Surrogate-model predictions for real and hypothetical materials (not first-principles results)

Calculations on the tetragonal BaSrTi2O6(110) [perovskite (100)]/cubic MgO(100) interface with ML-r2SCAN+rVV10 with HSE06 band edges yield a valence-band edge of the film above that of the substrate of 0.0 eV. Calculations on amorphous B0.51Al0.3Si0.19O1.59 with ML-r2SCAN+rVV10 (remark: a learned potential made the glass) yield a gravimetric density of 2.2 g/cm³. Calculations on the β-Al0.75Ga1.25O3/β-AlGaO3 heterojunction (substrate: β-Al0.5In0.25Ga1.25O3(−201)) with an ML model of a dielectric-dependent hybrid with spin–orbit coupling (remark: this method failed a lab check) yield a valence-band edge of the first layer above that of the second layer of 0.1 eV. Calculations on monoclinic V3O4F [Cc, #9] with ML-r2SCAN+U yield a shear modulus of elasticity of 79 GPa. Calculations on amorphous La0.45Al0.33Mg0.15Si0.07O1.46 with an ML model of a learned potential yield a specific mass of 4.7 g/cm³. With ML-r2SCAN with HSE06's shift, we obtain for amorphous La67Mo19Ni14 oxide (remark: a learned potential made the glass; this method failed a lab check) a predicted optical band gap (Tauc) of 4.0 eV. With ML-r2SCAN, we obtain for LaNiCuSn2 [Pm] a plasma energy of 4.5 eV. Calculations on 1L WS2 covered by Si0.6Ga0.4O1.8 with ML-r2SCAN with hybrid band edges (remark: a learned potential made the glass; this method failed a lab check) yield a conduction-band edge of the insulator above that of the semiconductor of 1.1 eV. Calculations on orthorhombic SrNdGaO4 (strontium neodymium gallium oxide) [Pna21, #33] with ML-HSE06 yield a total (electronic + ionic) dielectric constant of 17. With ML-r2SCAN with hybrid band edges, we obtain for amorphous Mo2Y2O7 on Ge7Sn (remark: a learned potential made the glass; this method failed a lab check) a conduction-band edge of the insulator above that of the semiconductor of 1.9 eV. Calculations on amorphous InZnGaOx (In:Zn:Ga = 63:30:7) with ML-r2SCAN+rVV10 (remark: a learned potential made the glass) yield a gravimetric density of 6.5 g/cm³. Calculations on amorphous silicon boron barium aluminum oxynitride (Si0.36B0.32Ba0.19Al0.13O0.826N0.506) with ML-r2SCAN+rVV10 (remark: a learned potential made the glass) yield a ΔE_form of -2.2 eV per atom. Calculations on the a-SiO2/a-HfO2 interface with Al–B oxide interlayer (cation ratio 50:50) with ML-r2SCAN (remark: a learned potential made the glass; this method failed a lab check; the HfO2 is largely crystalline) yield a gate threshold voltage shift of 0.03 V. Calculations on the (100) surface of tetragonal AlSe (aluminum selenide) [P42/ncm, #138] with ML-r2SCAN+rVV10 yield an ionisation energy of 5.7 eV. With an ML model of a dielectric-dependent hybrid with spin–orbit coupling, we obtain for the NaSbO3/BaTiO3 heterojunction (substrate: NdGaO3(001)) (remark: this method failed a lab check) a conduction-band edge of the second layer above that of the first layer of 0.9 eV. With ML-HSE06, we obtain for a missing Cs atom in orthorhombic CsRbPdF4 (cesium rubidium palladium fluoride) [Pmmm, #47] (remark: further charges may be stable) an ε(0/-1) − Ev of 0.7 eV.